Estimates, from a fitted model

For each compound: ML-estimated dielectric constant; ML-estimated Debye temperature [K]
ordered Mg0.5Cd0.5PtO3: 12 370
TaHfTbO6: 24 430
SmNdO3: 24 390
cubic PtNO (#198): 11 330
NiSr2Si2S7: 10 310
cubic AsC6BrO5 (#216): 3.3 190
Ba2GdPO6: 19 400
YbLuO3: 20 390
DyBCl6: 5.2 170
Bi2V3Cs3O12: 16 220
NbPrSr2O6: 33 410
hexagonal Si0.9N0.1C (#186): 10 1100
RePbO4: 28 200
SrRh3P3O13: 7.6 470
YRbO2: 13 400
Na0.13Ag1.87MoO4: 10 200
Sr3Te4: 15 180
Al0.9In0.1N: 10 820
Ba2HoV0.05Nb0.95Gd0.018O6.036: 39 440
BaSb2Gd2O9: 17 400
Mn2Ba3O5: 18 310
Sr3Sb2O15Cl6: 7.8 240
PdLiPO4: 6.4 400
MgZrAl2O6: 13 730